## orthorhombic strontium nickel cadmium arsenide (Sr3Ni2Cd4As6) (space group Immm, #71)
ML-r2SCAN results
rms Fermi velocity: 3.75 ×10⁵ m/s

## tetragonal LaAl2Zn3Pt3Au2 (space group P-4m2, #115)
ML-r2SCAN results
rms Fermi velocity: 6.64 ×10⁵ m/s

## monoclinic intermetallic Zr6CrPt6 (space group C2/m, #12)
ML-r2SCAN results
rms Fermi velocity: 3.12 ×10⁵ m/s

## tetragonal lanthanum cobalt germanide (LaCo2Ge2) (space group I4/mmm, #139)
ML-r2SCAN results
rms Fermi velocity: 3.53 ×10⁵ m/s

## triclinic intermetallic Ca13Zn2 (space group P-1, #2)
ML-r2SCAN results
rms Fermi velocity: 3.18 ×10⁵ m/s

## rhombohedral intermetallic Y3Cu4 (space group R-3, #148)
ML-r2SCAN results
rms Fermi velocity: 2.95 ×10⁵ m/s

## monoclinic intermetallic Ba2Y14Zr35Fe5 (space group Cm, #8)
ML-r2SCAN results
rms Fermi velocity: 1.57 ×10⁵ m/s

## trigonal B6P2W18Se (space group P3, #143)
ML-r2SCAN results
rms Fermi velocity: 3.54 ×10⁵ m/s

## monoclinic intermetallic Sr26Ca6Al9Ni12 (space group Cm, #8)
ML-r2SCAN results
rms Fermi velocity: 1.95 ×10⁵ m/s

## orthorhombic CaY2GaAu2Sn3 (space group Amm2, #38)
ML-r2SCAN results
rms Fermi velocity: 5.07 ×10⁵ m/s

## monoclinic intermetallic Y9Cd6Sn5Ru10 (space group C2/m, #12)
ML-r2SCAN results
rms Fermi velocity: 2.74 ×10⁵ m/s

## orthorhombic MnGa11Co5CuPt2 (space group Cmcm, #63)
ML-r2SCAN results
rms Fermi velocity: 4.54 ×10⁵ m/s

## Nb2Ru3S2 (space group C2/m)
ML-r2SCAN results
rms Fermi velocity: 3.43 ×10⁵ m/s

## orthorhombic intermetallic MoRhZn (space group Pnma, #62)
ML-r2SCAN results
rms Fermi velocity: 4.73 ×10⁵ m/s

## trigonal barium scandium osmium oxide (Ba3ScOs2O9) (space group P-3m1, #164)
ML-r2SCAN results
rms Fermi velocity: 2.78 ×10⁵ m/s

## cubic intermetallic ScNiPdAl (space group F-43m, #216)
ML-r2SCAN results
rms Fermi velocity: 5.78 ×10⁵ m/s

## tetragonal Zr2Pd2B2CSe (space group P4mm, #99)
ML-r2SCAN results
rms Fermi velocity: 4.56 ×10⁵ m/s

## tetragonal intermetallic Sr3Pd2 (space group I4/mmm, #139)
ML-r2SCAN results
rms Fermi velocity: 5.44 ×10⁵ m/s

## orthorhombic intermetallic Mg8GaAu2 (space group Immm, #71)
ML-r2SCAN results
rms Fermi velocity: 8.9 ×10⁵ m/s

## Hf4V3Si6As3P (space group P4/m)
ML-r2SCAN results
rms Fermi velocity: 3.56 ×10⁵ m/s

## monoclinic intermetallic La3Pd4In2 (space group C2/m, #12)
ML-r2SCAN results
rms Fermi velocity: 3.79 ×10⁵ m/s

## tetragonal intermetallic Mg2Pt9Ir (space group P4/mmm, #123)
ML-r2SCAN results
rms Fermi velocity: 3.31 ×10⁵ m/s

## cubic zirconium titanium nitride (Zr3TiN) (space group Pm-3m, #221)
ML-r2SCAN results
rms Fermi velocity: 3.09 ×10⁵ m/s

## hexagonal intermetallic YbNbPb (space group P63mc, #186)
ML-r2SCAN results
rms Fermi velocity: 1.97 ×10⁵ m/s